The (100) surface of Mg9Ge2Bi3As6P5 (space group Pnma) was studied in ML-r2SCAN+rVV10, where its specific surface energy equals 0.7 J m-2.
Within ML-r2SCAN, ordered Ba$_{0.5}$Ca$_{0.5}$ZrO$_{3}$(221) surface (space group #65) (from the bulk band edges) is found to have a valence band maximum below the vacuum level of 5.5 eV.
Within ML-r2SCAN, V$_{3}$Rh on 6H-SiC(0001) is found to have an interface energy of 1.7 J m-2.
a-Si$_{33}$Ge$_{6}$Te$_{61}$ was studied in ML-r2SCAN+D3 (remark: a learned potential made the glass), where its formation energy per atom (ΔE$_{f}$) equals 0.0 eV atom⁻¹.
ordered Ta$_{4}$Si$_{0.5}$Sn$_{0.5}$S$_{3}$(11$\bar{2}$) surface (space group #12) was studied in an ML model of the study of adsorption in HSE06+D4 (starting from r2SCAN's structures), where its H adsorption energy (HSE06+D4) equals -0.6 eV.
Within ML-r2SCAN+rVV10, bilayer TaTe$_{4}$Cl (remark: this method failed a lab check) is found to have a work of separation of 0.31 J m-2.
Ni$_{5}$Zr$_{4}$U (space group #123) was studied in ML-r2SCAN, where its shear modulus μ equals 38 GPa.
Within ML-r2SCAN+rVV10, amorphous 78In$_{2}$O$_{3}$·22Y$_{2}$O$_{3}$ (remark: a learned potential made the glass) is found to have a mass density ρ$_{m}$ of 6.5 g cm⁻³.
TiAl$_{2}$MgO$_{6}$ (space group #186) was studied in ML-r2SCAN, where its shear modulus μ equals 102 GPa.
the junction between KTaO$_{3}$ and LaScO$_{3}$ on SrTiO$_{3}$(001) was studied in an ML model of a dielectric-dependent hybrid+SOC (remark: this method failed a lab check), where its conduction band step from the first layer to the second layer equals 2.7 eV.
Within an ML model of a dielectric-dependent hybrid+SOC, β-Al0.5Ga1.5O3/β-In0.5Ga1.5O3 on β-AlIn0.25Ga0.75O3(−201) (remark: this method failed a lab check) is found to have a conduction band step from the first layer to the second layer of -0.5 eV.
Ti$_\text{Nb}$ in NbCu$_{2}$KSe$_{4}$ (space group #40) was studied in ML-r2SCAN+rVV10 with HSE06 band edges (remark: further charges may be stable), where its transition level ε(0/-) measured from the VBM equals 0.3 eV.